Ag24S4ClO4F7 [P21/c] by ML-HSE06 -> estimated bandgap energy 1.0 eV
Fe-Pt-Os compound Fe5Pt6Os [Immm], neutral missing Fe atom, Fe-rich by ML-r2SCAN -> energy of formation 1.3 eV
a-W0.52In0.3Al0.18O1.77N0.34 by ML-r²SCAN with HSE06's shift (remark: a learned potential made the glass; this method failed a lab check) -> estimated Tauc gap 3.6 eV
a-Ga20S70Sb10 by ML-r²SCAN with HSE06's shift (remark: a learned potential made the glass; this method failed a lab check) -> estimated Tauc gap 1.9 eV